Machine-learning estimates, not calculations

Crystal & Method & Remark & Result \\
\hline
LaB6(111) covered by Sb(0001) & ML-predicted r2SCAN+rVV10 & this method has passed no lab check, and failed one on pairs that react & interfacial cleavage energy 0.54 J/m^2 \\
NdGa2(10-11)/CaAg(010) interface & ML-predicted r2SCAN+rVV10 & - & work of separation (WoS) 1.54 J/m^2 \\
Im-3m V(110) on R-3m MoB2(01-12) & ML-predicted r2SCAN+rVV10 & - & work of separation (WoS) 5.48 J/m^2 \\
LiZn(100)/WC(10-10) interface & ML-predicted r2SCAN+rVV10 & - & work of separation (WoS) 2.6 J/m^2 \\